# Properties predicted by machine learning for possibly hypothetical materials (not calculations)

[ML-r2SCAN+rVV10] CuPd(110)/RuSi(110) interface (remark: this method failed a lab check): work of interfacial separation per unit area = 3.67 J m⁻²
[ML-r2SCAN+rVV10] CuZn(110)/KCl(001) interface (remark: this method failed a lab check): work of interfacial separation per unit area = 0.29 J m⁻²
[ML-r2SCAN+rVV10] Al₃Sc(111)/Mo₂C(110) interface (remark: this method failed a lab check): work of interfacial separation per unit area = 3.64 J m⁻²
[ML-r2SCAN+rVV10] Ni(111)/SnO(001) interface (remark: this method failed a lab check): work of interfacial separation per unit area = 1.75 J m⁻²
[ML-r2SCAN+rVV10] Re(0001)/NbSi₂(11−21) interface (remark: this method failed a lab check): work of interfacial separation per unit area = 4.62 J m⁻²
[ML-r2SCAN+rVV10] Ru(0001)/NiSi₂(111) interface (remark: this method failed a lab check): work of interfacial separation per unit area = 4.06 J m⁻²
[ML-r2SCAN+rVV10] Ni(001)/MoB₂(01−12) interface (remark: this method failed a lab check): work of interfacial separation per unit area = 4.26 J m⁻²
[ML-r2SCAN+rVV10] TiAl(101)/AlN(11−20) interface (remark: this method failed a lab check): work of interfacial separation per unit area = 2.26 J m⁻²
[ML-r2SCAN+rVV10] Bi(0001)/BaWO₄(101) interface (remark: this method failed a lab check): work of interfacial separation per unit area = 0.24 J m⁻²
[ML-r2SCAN+rVV10] Pt₃Sn(111)/PbO(001) interface (remark: this method failed a lab check): work of interfacial separation per unit area = 0.81 J m⁻²
[ML-r2SCAN+rVV10] Ca(001)/Ta-ended TaB₂(0001) interface (remark: this method failed a lab check): work of interfacial separation per unit area = 2.18 J m⁻²
[ML-r2SCAN+rVV10] Os(0001)/LiYF₄(101) interface (remark: this method failed a lab check): work of interfacial separation per unit area = 0.53 J m⁻²
[ML-r2SCAN+rVV10] Mo(110)/Sc₂O₃(110) interface (remark: this method failed a lab check): work of interfacial separation per unit area = 1.63 J m⁻²
[ML-r2SCAN+rVV10] Ta(110)/Ti-ended CaTiO₃(010) interface (remark: this method failed a lab check): work of interfacial separation per unit area = 2.58 J m⁻²
[ML-r2SCAN+rVV10] Cu₃Au(111)/MoB₂(10−14) interface (remark: this method failed a lab check): work of interfacial separation per unit area = 2.98 J m⁻²
[ML-r2SCAN+rVV10] TiAl(101)/Pt₂Si(101) interface (remark: this method failed a lab check): work of interfacial separation per unit area = 3.51 J m⁻²
[ML-r2SCAN+rVV10] Ta(110)/NaF(110) interface (remark: this method failed a lab check): work of interfacial separation per unit area = 0.91 J m⁻²
[ML-r2SCAN+rVV10] Bi(0001)/HfSi₂(101) interface (remark: this method failed a lab check): work of interfacial separation per unit area = 0.80 J m⁻²
[ML-r2SCAN+rVV10] Zn(0001) on MgF2(110) (rutile structure) (remark: this method failed a lab check): work of interfacial separation per unit area = 0.38 J m⁻²
[ML-r2SCAN+rVV10] Co(0001) on Ti5Si3(10−10) (Mn5Si3 structure) (remark: this method failed a lab check): work of interfacial separation per unit area = 4.23 J m⁻²
[ML-r2SCAN+rVV10] Rh(111)/Ni₂Si(100) interface (remark: this method failed a lab check): work of interfacial separation per unit area = 4.24 J m⁻²
[ML-r2SCAN+rVV10] Tl(0001)/ZrO2-ended BaZrO₃(001) interface (remark: this method failed a lab check): work of interfacial separation per unit area = 0.59 J m⁻²
[ML-r2SCAN+rVV10] CuZn(110)/LaGaO₃(010) interface (remark: this method failed a lab check): work of interfacial separation per unit area = 1.97 J m⁻²
[ML-r2SCAN+rVV10] Ba(110)/ZnAl₂O₄(001) interface (remark: this method failed a lab check): work of interfacial separation per unit area = 1.09 J m⁻²
[ML-r2SCAN+rVV10] Al(111)/La₂SiO₅(100) interface (remark: this method failed a lab check): work of interfacial separation per unit area = 0.99 J m⁻²
[ML-r2SCAN+rVV10] AgMg(110)/LiTaO₃(11−20) interface (remark: this method failed a lab check): work of interfacial separation per unit area = 1.21 J m⁻²
[ML-r2SCAN+rVV10] Ag(111)/BaWO₄(001) interface (remark: this method failed a lab check): work of interfacial separation per unit area = 0.48 J m⁻²
[ML-r2SCAN+rVV10] Bi(0001)/TiN(001) interface (remark: this method failed a lab check): work of interfacial separation per unit area = 0.70 J m⁻²
[ML-r2SCAN+rVV10] Na(110)/HfSiO₄(100) interface (remark: this method failed a lab check): work of interfacial separation per unit area = 0.67 J m⁻²
[ML-r2SCAN+rVV10] Ni(001)/Ta₃N₅(110) interface (remark: this method failed a lab check): work of interfacial separation per unit area = 2.42 J m⁻²
[ML-r2SCAN+rVV10] Au(111) on KBr(001) (rock salt structure) (remark: this method failed a lab check): work of interfacial separation per unit area = 0.42 J m⁻²
[ML-r2SCAN+rVV10] Sb(0001)/MoO₃(100) interface (remark: this method failed a lab check): work of interfacial separation per unit area = 0.36 J m⁻²